Surrogate-model predictions

At the estimated r2SCAN+rVV10 level, rhombohedral BiI3 (01-12) covered by orthorhombic Au2O3 (110) shows a work of interfacial separation of 1.2 J m-2.
According to estimated r2SCAN+rVV10, cubic TbHg (110) covered by fcc Pt (111) has a work of interfacial separation of 4.1 J m-2.
According to estimated r2SCAN+rVV10, hexagonal Mo2GaC (0001) covered by cubic TaN (100) has a work of interfacial separation of 4.2 J m-2.
At the estimated r2SCAN+rVV10 level, tetragonal SnO2 (110) covered by B20 PdGa (110) (remark: this method failed a lab check: work of separation) shows a work of interfacial separation of 1.6 J m-2.
According to estimated r2SCAN+rVV10, MAX-phase Ti2AlN (0001) covered by tetragonal Hf2Ge (112) has a work of interfacial separation of 3.9 J m-2.
At the estimated r2SCAN+rVV10 level, perovskite LaRhO3 (100) covered by fcc Pd (110) (remark: this method failed a lab check: work of separation) shows a work of interfacial separation of 2.3 J m-2.
At the estimated r2SCAN+rVV10 level, tetragonal ZnP2 (001) covered by chalcopyrite CuBS2 (101) shows a work of interfacial separation of 1.1 J m-2.
According to estimated r2SCAN+rVV10, cubic LaRu2 (110) covered by tetragonal Hf3Te2 (001) has a work of interfacial separation of 1.6 J m-2.
According to estimated r2SCAN+rVV10, tetragonal LaOF (001) covered by fcc Pt (110) (remark: this method failed a lab check: work of separation) has a work of interfacial separation of 1.1 J m-2.
At the estimated r2SCAN+rVV10 level, antifluorite Li2O (111) covered by γ-Li3PO4 (100) shows a work of interfacial separation of 0.5 J m-2.
At the estimated r2SCAN+rVV10 level, Cmcm Pd3S(001) on Fm-3m NbC(100) shows a work of interfacial separation of 2 J m-2.
At the estimated r2SCAN+rVV10 level, orthorhombic Rb2S3 (110) covered by cubic BaF2 (111) shows a work of interfacial separation of 0.3 J m-2.
According to estimated r2SCAN+rVV10, Ag (001)/orthorhombic perovskite-structured YAlO3 (001) (remark: this method failed a lab check: a work of adhesion's change between two substrates) has a work of separation (WoS) of 0.9 J m-2.
At the estimated r2SCAN+rVV10 level, rock-salt NdN (100) covered by rhombohedral Bi2Te3 (0001) shows a work of interfacial separation of 0.7 J m-2.
According to estimated r2SCAN+rVV10, P4/nmm InBi(001) on P63mc AlN(10-10) (remark: this method failed a lab check: work of separation) has a work of interfacial separation of 0.7 J m-2.
At the estimated r2SCAN+rVV10 level, I4/mmm HfH2(101) on I4/mcm W5Si3(101) shows a work of interfacial separation of 3.4 J m-2.
At the estimated r2SCAN+rVV10 level, Zn (0001)/rock salt-structured HfC (110) (remark: this method has passed no lab check, and failed one on pairs that react) shows a work of separation (WoS) of 3.1 J m-2.
At the estimated r2SCAN+rVV10 level, monoclinic MgV2O6 (001) covered by fcc Pd (110) (remark: this method failed a lab check: work of separation) shows a work of interfacial separation of 1.1 J m-2.
According to estimated r2SCAN+rVV10, cubic TiIr3 (111) covered by fcc Al (110) has a work of interfacial separation of 3.9 J m-2.
According to estimated r2SCAN+rVV10, hexagonal Hf2S (0001) covered by hexagonal Pt2Si3 (0001) has a work of interfacial separation of 4 J m-2.
According to estimated r2SCAN+rVV10, monoclinic AlGa3N4 (010) [wurtzite (11-20)] covered by tetragonal Ir3Si (001) (remark: this method failed a lab check: work of separation) has a work of interfacial separation of 3.1 J m-2.
At the estimated r2SCAN+rVV10 level, CoAl (110)/FeB-structured TiB (101) (remark: this method has passed no lab check, and failed one on pairs that react) shows a work of separation (WoS) of 3.4 J m-2.
According to estimated r2SCAN+rVV10, pyrite-type PdAs2 (100) covered by hexagonal NiAs (10-10) has a work of interfacial separation of 1.5 J m-2.
According to estimated r2SCAN+rVV10, Pnnm FeP2(010) on P2/c GdTaO4(001) has a work of interfacial separation of 1.3 J m-2.